{"formula": "Co(0001) bonded to LaScO3(010)", "xc": "ML-r²SCAN+rVV10", "remark": "this method failed a lab check", "interfacial work of separation [J/m2]": 1.52}
{"formula": "TaWCO", "sg": "Pmm2", "case": "(001) surface", "xc": "ML-r2SCAN", "WF [eV]": 5.06}
{"formula": "CaTiO3", "sg": "R-3", "case": "calcium diffusion via vacancies, ion charge: 2, path: the easiest", "xc": "ML-r²SCAN on a learned potential's paths", "activation energy for migration [eV]": 1.02}
{"formula": "Fm-3m Pd(111) on Pnma TcP3(100)", "xc": "ML-r²SCAN+rVV10 with HSE06 band edges", "remark": "this method failed a lab check", "n-type barrier height [eV]": 0.33}